Formula & Space group & Case & Functional & Remark & Result \\
\hline
monoclinic YHf₈Zr₇Al₄Sb₄Os₈ & C2/c & - & ML-r2SCAN & - & bulk elastic modulus 155 GPa \\
La gate on SiO₂ & - & - & ML-r2SCAN & a learned potential made the glass & rigid work of separation 3.04 J m-2 \\
cubic intermetallic Cr₄PtRh & F4̄3m & - & ML-r2SCAN & - & estimated VBM–CBM gap 0.00 eV \\
Au(001)/Y₂Si₂O₇(111) (thortveitite type) interface & - & - & ML-r²SCAN+rVV10 & this method failed a lab check & W_sep 0.70 J m-2 \\
KNbO₃–KTa₀.₇₅Sb₀.₂₅O₃ heterointerface on LaAl₀.₇₅Lu₀.₂₅O₃(001) & - & - & an ML model of a dielectric-dependent hybrid+SOC & this method failed a lab check & E_c(KTa₀.₇₅Sb₀.₂₅O₃) - E_c(KNbO₃) 0.98 eV \\
TiH₂(101) grown on LuNbO₄(010) & - & - & ML-r²SCAN+rVV10 & this method failed a lab check & W_sep 0.88 J m-2 \\
Pt3Sn(111) on BaSO4(100) (baryte structure) & - & - & ML-r²SCAN+rVV10 with HSE06 band edges & - & electron Schottky barrier 3.90 eV \\
triclinic strontium palladium tin oxide (Sr₁₆PdSn₇O₃₂) & P1̄ & (11̄1) face, from the bulk band edges & ML-HSE06 & - & ionisation energy 5.48 eV \\
tetragonal intermetallic Y₂PdIn₆ & I4̄m2 & - & ML-r2SCAN & - & formation energy -0.50 eV atom⁻¹ \\
Sn8Ge2W2N & P-6m2 & - & ML-r2SCAN & - & intraband plasma frequency 3.92 eV \\
tetragonal intermetallic W₄Fe & I4/m & (321) face & ML-r2SCAN & - & work function 4.33 eV \\
orthorhombic In₂GeS₄ & Pnma & - & ML-r²SCAN+rVV10 & - & directionally averaged lattice thermal conductivity κ_l at 300 K for a monoisotopic composition (Peierls–Boltzmann equation, r2SCAN) 2.44 W/m-K \\
β-Al1.5Ga0.5O3/β-AlIn0.25Ga0.75O3 on β-Al0.5In0.5GaO3(−201) & - & - & an ML model of a dielectric-dependent hybrid+SOC & this method failed a lab check & E_v(β-Al₁.₅Ga₀.₅O₃) - E_v(β-AlIn₀.₂₅Ga₀.₇₅O₃) -0.23 eV \\
hexagonal platinum tantalum boride (PtTaB₄) & P6/mmm & (0001) face & ML-r2SCAN & - & work function 4.83 eV \\
NbVS3 & P21/m & - & ML-r²SCAN+rVV10 & - & intraband plasma frequency 1.40 eV \\
trigonal nickel chromium ruthenium oxide (NiCrRuO₆) & P3̄1c & - & ML-r2SCAN & - & estimated VBM–CBM gap 0.00 eV \\